Crystal  Symmetry  System  Method  Remark  Result
Ga4V5Si2  C2/m, monoclinic  -  ML-r2SCAN meta-GGA  -  predicted band gap 0.0 eV
Zn4Li10O9  P42/nmc, tetragonal  (1 0 0) surface plane  ML-r2SCAN meta-GGA  -  specific surface energy 1.1 J/m^2
B2InAs  P-4m2, tetragonal  -  ML-r2SCAN+rVV10  -  predicted band gap 0.0 eV
LaTi2PPd2Se9  P1  -  ML-r2SCAN+rVV10  -  shear modulus μ 21 GPa
Fe2Cs3Ge2  C2, monoclinic  (0 1 0) surface plane  ML-r2SCAN meta-GGA  -  work function 1.6 eV
amorphous Y-doped SiO2 (12 cation % Y)  -  -  ML-r2SCAN meta-GGA  a learned potential made the glass  predicted E_gap (incl. tail states) 5.0 eV
amorphous Ta4Fe  -  -  ML-r2SCAN meta-GGA  a learned potential made the glass; the modulus is about 15% above a fully relaxed glass's  E 140 GPa
amorphous Sb35Ti18Se47  -  -  ML-r2SCAN+rVV10  a learned potential made the glass  mass density ρ_m 5.1 g/cm^3